Estimated by a model fitted to DFT

{"compound": "wurtzite ZnO", "system": "nearest-neighbor pair of gallium in place of one zinc atom and gallium in place of one oxygen atom", "method": "ML-predicted HSE06", "binding energy (positive if they attract) (Fermi level at mid-gap) [eV]": -0.01}
{"compound": "m-HfO2", "system": "F_O-Fe_Hf pair", "method": "surrogate HSE06", "remark": "shallow levels aren't counted", "ε(0/-1) referenced to the valence band edge [eV]": 2.98}
{"compound": "α-quartz SiO2", "system": "Sc at a site normally held by Si in the first coordination shell of Ge on the Si sublattice", "method": "estimated HSE06", "remark": "shallow levels aren't counted", "location of ε(0/-1) above the valence band edge [eV]": 1.52}
{"compound": "4H-SiC", "space_group": "P63mc", "system": "complex of Au on the C site and P at a C site", "method": "ML-estimated HSE06", "remark": "shallow levels aren't counted", "-1/-2 transition level relative to the CBM (downward) [eV]": 0.48}
{"compound": "cubic Y2O3", "space_group": "Ia-3", "system": "Si substituting for Y immediately neighbouring Na on the Y sublattice", "method": "ML-estimated HSE06", "neutral binding energy [eV]": 5.08}
{"compound": "bulk hexagonal BN", "system": "Si_B-W_B pair", "method": "estimated HSE06", "association energy for Si_B(-1) + W_B(-1) → Si_B–W_B(-2) [eV]": 0.72}
{"compound": "wurtzite GaN", "space_group": "P63mc", "system": "Fe occupying one Ga site with the C interstitial as its nearest neighbour", "method": "estimated HSE06", "binding energy for Fe_Ga(0) + C_i(+2) → Fe_Ga–C_i(+2) [eV]": 0.35}
{"compound": "beta-Ga2O3", "space_group": "C2/m", "system": "Zn-on-Ga substitution in the first coordination shell of the Br_O substitutional defect", "method": "surrogate HSE06", "binding energy associated with Br_O(+1) + Zn_Ga(0) → Br_O–Zn_Ga(+1) [eV]": 0.54}
{"compound": "rutile SnO2", "system": "Ca replacing a Sn atom paired with Lu replacing a Sn atom", "method": "surrogate HSE06", "remark": "shallow levels aren't counted", "depth of the 0/-1 level below the CBM [eV]": 1.68}
{"compound": "α-Al2O3", "system": "C_O-S_O pair", "method": "ML-HSE06", "binding energy (positive if they attract) (C_O(-2) + S_O(0) → C_O–S_O(-2)) [eV]": 0.71}
{"compound": "cuprite (Cu2O)", "system": "nearest-neighbor pair of Br on the O site and substitutional Al on the Cu sublattice", "method": "ML-HSE06", "remark": "shallow levels aren't counted", "+1/0 level, VBM-referenced [eV]": 1.35}
{"compound": "zinc-blende GaSb", "system": "nearest-neighbour configuration of F substituting for Sb and the Al_Ga substitutional defect", "method": "ML-estimated HSE06", "binding energy (positive if they attract) (Al_Ga(0) + F_Sb(0) → Al_Ga–F_Sb(0)) [eV]": 0.55}
{"compound": "hexagonal La2O3", "system": "C_La substitutional defect immediately neighbouring Hf at a site normally held by La", "method": "ML-estimated HSE06", "remark": "shallow levels aren't counted", "ε(-3/-4) above the valence band maximum [eV]": 4.27}
{"compound": "bixbyite Sc2O3", "system": "Ba on Sc's site next to interstitial F", "method": "ML-HSE06", "binding energy of the pair in charge state 0 [eV]": 1.48}
{"compound": "zinc-blende ZnSe", "space_group": "F-43m", "system": "nearest-neighbour configuration of an interstitial Se atom and the Sb-on-Zn substitution", "method": "surrogate HSE06", "binding energy with the Fermi level at mid-gap [eV]": 0.36}
{"compound": "zinc-blende ZnTe", "system": "complex of N at a Te site and a Zr atom occupying a Zn site", "method": "ML-HSE06", "binding energy (attraction positive) for N_Te(-1) + Zr_Zn(0) → N_Te–Zr_Zn(-1) [eV]": 0.56}
{"compound": "ZrO2", "system": "substitutional Re on the Zr sublattice diffusing with a Zr vacancy in the -1 charge state, monoclinic", "method": "estimated r2SCAN", "migration barrier [eV]": 3.39}
{"compound": "silicon", "system": "Pt occupying one Si site next to a single N interstitial", "method": "ML-predicted HSE06", "remark": "shallow levels aren't counted", "transition level above valence band (+1/0) [eV]": 0.34}
{"compound": "α-quartz GeO2", "space_group": "P3121", "system": "Li atom occupying a Ge site paired with substitutional Zr on the Ge sublattice", "method": "surrogate HSE06", "pair binding energy (Li_Ge(-2) + Zr_Ge(0) → Li_Ge–Zr_Ge(-2)) [eV]": 0.72}
{"compound": "wurtzite AlN", "space_group": "P63mc", "system": "complex of the Cl_N substitutional defect and the Na_i defect at nearest-neighbour separation", "method": "ML-predicted HSE06", "remark": "shallow levels aren't counted", "transition level above valence band (0/-1) [eV]": 5.54}
{"compound": "bulk 2H-WSe2", "system": "interstitial Co next to interstitial Ni", "method": "surrogate HSE06", "charge-neutral pair binding energy [eV]": 0.12}
{"compound": "beta-Si3N4", "system": "Na-on-Si substitution and Ti substituting for Si on neighbouring sites", "method": "ML-HSE06", "remark": "shallow levels aren't counted", "E_C − ε(+1/0) [eV]": 5.32}
{"compound": "diamond-cubic Ge", "space_group": "Fd-3m", "system": "interstitial C next to interstitial O", "method": "ML-predicted HSE06", "binding energy (Fermi level at the valence band's top) [eV]": 1.19}
{"compound": "BAs", "space_group": "F-43m", "system": "Si interstitial in the 0 charge state, zinc-blende", "method": "ML-estimated r2SCAN", "migration enthalpy [eV]": 1.33}